Surrogate-model predictions

With surrogate r2SCAN meta-GGA, we obtain for interstitial Lu diffusion in hexagonal BN (space group #194) (q = +3) a migration barrier of 0.75 eV.
With ML-estimated r2SCAN meta-GGA, we obtain for interstitial H diffusion in zinc-blende AsB (space group #216) (q = +1) a migration barrier of 0.59 eV.
Calculations on Br migration by the interstitial mechanism in YOF (space group R-3m) (rhombohedral, charge -1) with ML-predicted HSE06 hybrid DFT yield a migration barrier of 1.33 eV.
With ML-r2SCAN meta-GGA, we obtain for migration of the Te_{O}–V_{O} pair in monoclinic O2Zr (space group #14) (q = 0) a migration barrier of 3.04 eV.